# Neural-network predictions

According to ML-DFT-r2SCAN, the Ta3Rh/Al2O3 interface (remark: a learned potential made the glass; this method failed a lab check) has an eWF of 3.95 eV.
At the ML-DFT-r2SCAN level, the crystalline Nb3MoN4/ZrO2 interface, with 2 interfacial O atoms per nm² (remark: a learned potential made the glass; this method failed a lab check) shows an eWF of 4.18 eV.
According to ML-DFT-r2SCAN, the Fe3Cd/ZrO2 interface (remark: a learned potential made the glass; this method failed a lab check) has an eWF of 3.97 eV.
According to ML-DFT-r2SCAN, the AuZr/Al2O3 interface, with 4.5 interfacial O atoms per nm² (remark: a learned potential made the glass; this method failed a lab check) has an eWF of 4.06 eV.
According to ML-DFT-r2SCAN, the crystalline Ta3YN4/HfO2 interface, with 4.5 interfacial O atoms per nm² (remark: a learned potential made the glass; this method failed a lab check) has an eWF of 4.12 eV.
At the ML-DFT-r2SCAN level, crystalline SbN on amorphous Al2O3 (remark: a learned potential made the glass; this method failed a lab check) shows an eWF of 4.16 eV.
According to ML-DFT-r2SCAN, the AlCo/HfSiO4 interface (remark: a learned potential made the glass; this method failed a lab check) has an eWF of 4.08 eV.
According to ML-DFT-r2SCAN, the AlFe/HfO2 interface, with 7 interfacial O atoms per nm² (remark: a learned potential made the glass; this method failed a lab check) has an eWF of 3.82 eV.
At the ML-DFT-r2SCAN level, the Ga3Ba/ZrO2 interface (remark: a learned potential made the glass; this method failed a lab check) shows an eWF of 3.55 eV.
At the ML-DFT-r2SCAN level, the V3Tc/Al2O3 interface (remark: a learned potential made the glass; this method failed a lab check) shows an eWF of 3.96 eV.
At the ML-DFT-r2SCAN level, the V3Bi/SiO2 interface (remark: a learned potential made the glass; this method failed a lab check) shows an eWF of 4.16 eV.
At the ML-DFT-r2SCAN level, the Re3V/Al2O3 interface, with 4.5 interfacial O atoms per nm² (remark: a learned potential made the glass; this method failed a lab check) shows an eWF of 4.66 eV.
According to ML-DFT-r2SCAN, Zn on amorphous Al2O3 (remark: a learned potential made the glass; this method failed a lab check) has an eWF of 3.88 eV.
According to ML-DFT-r2SCAN, the crystalline Si3Zn/Al2O3 interface (remark: a learned potential made the glass; this method failed a lab check) has an eWF of 3.97 eV.
According to ML-DFT-r2SCAN, the largely disordered HfPb/ZrO2 interface (remark: a learned potential made the glass; this method failed a lab check) has an eWF of 3.59 eV.
According to ML-DFT-r2SCAN, the GaNb/Al2O3 interface (remark: a learned potential made the glass; this method failed a lab check) has an eWF of 4.17 eV.